These calculated values have been blurred a little, so none is exact

| Compound | Space group | Case | Method | Remark | Result |
|---|---|---|---|---|---|
| alpha-Al₂O₃ | R3̄c, #167 | defect pair of substitutional Si on the Al site and substitutional N on the O site | approximate hybrid DFT (HSE06) | - | charge-state transition level (+2/+1) referenced to the VBM 0.32 eV |
| monoclinic HfO2 | P21/c | La on Hf's site next to Mg on Hf's site | approximate hybrid DFT (HSE06) | the host may rearrange around La_Hf–Mg_Hf(+2); the host may rearrange around La_Hf–Mg_Hf(0) | charge-state transition level (+2/0) referenced to the VBM 0.68 eV |
| 4H-SiC | P63mc | Cl on C's site next to Ti on Si's site | approximate hybrid DFT (HSE06) | - | charge-state transition level (+3/+2) referenced to the VBM 1.41 eV |